These calculated values have been blurred a little, so none is exact.

Note on N_Ge or N_Si at the Si0.75Ge0.25/Si(001) interface (1.69·10¹⁴ at./cm²) (remark: another sort of site lies lower; the alloy is an ordered stand-in; a nearly equal site gives another shift): dopant energy on the Si sublattice deep inside Si0.75Ge0.25, relative to the primary interface site with approximate r2SCAN meta-GGA is 0.09 eV.
Checked the approximate r2SCAN meta-GGA minimum segregation energy for Nb in hcp Co at 850 K and got about -0.40 eV.
The approximate PBE0 prediction for the donor level (+/0) above Ev of the La_Zr–V_O center in monoclinic zirconia (P21/c) is 4.5 eV.
We consider the F_O–N_O center in zircon-type ZrSiO4, for which the approximate HSE06 hybrid DFT E_bind (energy cost of separating the pair) for neutral pair from neutral constituents is 4.0 eV.
Applied to Br migration by the interstitial mechanism in HfO2 (Pca21, polar orthorhombic, charge -1) (remark: In r2SCAN a form with the displaced host atom further from the guest, or the host further rearranged, lies up to 0.3 eV below the lowest compact form), approximate r2SCAN meta-GGA gives the migration barrier height along [0 0 1] as 0.9 eV.
For the S_N–V_N center in wurtzite aluminum nitride, approximate PBE0 gives the E_bind (energy cost of separating the pair) for (S_N-V_N)³⁺ from S_N⁺ + V_N²⁺ as -0.79 eV.
With approximate HSE06 hybrid DFT, the segregation energy from bulk Si0.5Ge0.5 for O as an interstitial at the interface of Si0.5Ge0.5 on Si(001) (1.69×10¹⁴ per cm²) (remark: the alloy is an ordered stand-in) is about 0.0 eV.
Modelling B on Ge's site next to Sn on Ge's site in diamond-cubic Ge (Fd-3m) with approximate HSE06 hybrid DFT, one finds that the E_bind (energy cost of separating the pair) for neutral pair from neutral constituents is about 0.5 eV.
For cubic Bi2Sn2O7(110) grown on cubic ZnS(110), approximate r2SCAN+rVV10 with HSE06 band edges gives the conduction band offset of the film with respect to the substrate as -0.93 eV.
When 1L-GaGeTe/1L-PtSeS (remark: this method failed a lab check: barrier for holes) is treated with approximate r2SCAN+rVV10 with HSE06 band edges, the valence band offset of the bottom layer with respect to the top layer is -1.36 eV.
Going by approximate r2SCAN meta-GGA, the segregation energy per defect for the Σ11(113) Co GB with co-segregated N (interstitial position 1) and Si (small-volume substitutional site) in a 2-fold cell should be about -0.2 eV.
At the approximate HSE06 hybrid DFT level, the dopant energy difference (Si0.5Ge0.5 interior minus Ge interior) for Tl in place of Ge or Si at the interface of Si0.5Ge0.5 on Ge(001) (1.55×10¹⁴ per cm²) (remark: the alloy is an ordered stand-in) is 0.20 eV.
